Surrogate-model predictions

[ML-HSE06] monoclinic ZrO2, Ta_Zr-Ta_Zr complex: binding energy (positive if they attract) (Ta_Zr(0) + Ta_Zr(0) → Ta_Zr–Ta_Zr(0)) = 0.16 eV
[ML-estimated HSE06] germanium, S occupying one Ge site in the first coordination shell of substitutional Na on the Ge site: binding energy (positive if they attract) (Na_Ge(-1) + S_Ge(+1) → Na_Ge–S_Ge(0)) = 2.33 eV